{"formula": "Sr₆Mg₄Al₇Ga₇", "sg": "No. 166", "xc": "ML-r2SCAN, from the Fermi surface", "mean plasma energy ħω_p [eV]": 2.6}
{"formula": "Co₂Ni₃HgO₆F₉", "sg": "No. 141", "xc": "ML-r2SCAN+U", "unscreened plasma frequency [eV]": 0.8}